A fitted model's guesses for possibly hypothetical materials (not simulated directly)

[ML-r2SCAN+U] Li₂MoF₆ (lithium hexafluoromolybdate(IV)) [P4₂/mnm, no. 136]: CBM effective mass = 19.8 m₀
[ML-r2SCAN+U] Ni₂Cu₈Lu₄Ca₃O₁₉ [Ama2, no. 40]: CBM effective mass = 1.43 m₀
[ML-r2SCAN+U] Re₂Cr₂LiF₁₅ [C2/c, no. 15]: CBM effective mass = 12.9 m₀
[ML-r2SCAN] Ce2VO2Se2 [C2/m]: CBM effective mass = 2.07 m₀
[ML-r2SCAN] Pb2CrO4(GeO3) [P21/c]: CBM effective mass = 7.5 m₀
[ML-r2SCAN+rVV10] UYTl₂Se₄ [P2/m, no. 10]: CBM effective mass = 0.67 m₀
[ML-r2SCAN] BaKSbO₄ [I4mm, no. 107]: CBM effective mass = 0.47 m₀
[ML-r2SCAN+rVV10] C₆H₅N₂O₆Rb [P2₁/c, no. 14]: CBM effective mass = 7.4 m₀
[ML-r2SCAN] Rh₃Cr₄Na₃S₁₂ [P3̄m1, no. 164]: CBM effective mass = 1.27 m₀
[ML-r2SCAN+rVV10] InNaRb₂Cl₆ [Fm3̄m, no. 225]: CBM effective mass = 0.50 m₀
[ML-r2SCAN] RbCsBr₂F₁₂ [P1̄, no. 2]: CBM effective mass = 10.2 m₀
[ML-r2SCAN] Lu2WO6 [P2/c]: CBM effective mass = 5.5 m₀